Neural-network predictions for possibly hypothetical materials

tetragonal Be3Na2Po5Zn (P-4m2, No. 115)
functional: ML-HSE06 hybrid DFT
estimated band gap: 1.30 eV